Predictions of a model fitted to DFT for real and hypothetical materials

Calculations on Ga₂Zn₂AlBTe₄S₄ (space group P2₁2₁2₁, orthorhombic) with ML-r²SCAN+rVV10 shifted to the HSE06 gap yield a threshold energy for direct absorption of 10 per micrometer of 3.2 eV.
With ML-r²SCAN+rVV10 shifted to the HSE06 gap, we obtain for Sn₃Mg₆Ce₆BaSe₂₀ (space group I-4, tetragonal) a threshold energy for direct absorption of 10 per micrometer of 2.7 eV.
Calculations on MoSrF₆ (space group P-31c, trigonal) with ML-r²SCAN+U shifted to the HSE06 gap yield a threshold energy for direct absorption of 10 per micrometer of 6.5 eV.
With ML-r²SCAN+U shifted to the HSE06 gap, we obtain for Sr₃Li₂F₈ (space group C2/m, monoclinic) a threshold energy for direct absorption of 10 per micrometer of 9.8 eV.
With ML-r²SCAN shifted to the HSE06 gap, we obtain for Sc₃Sm₂Ba₆F₃₀ (space group P2₁, monoclinic) a threshold energy for direct absorption of 10 per micrometer of 2.3 eV.
With ML-r²SCAN shifted to the HSE06 gap, we obtain for Y4MgSnGeO11 (space group I41/amd) a threshold energy for direct absorption of 10 per micrometer of 6.1 eV.
Calculations on SnAu₂RaS₄ (space group Pban, orthorhombic) with ML-r²SCAN shifted to the HSE06 gap yield a threshold energy for direct absorption of 10 per micrometer of 3.2 eV.
Calculations on SrO₂ (space group Cmcm, orthorhombic) with ML-r²SCAN shifted to the HSE06 gap yield a threshold energy for direct absorption of 10 per micrometer of 6.2 eV.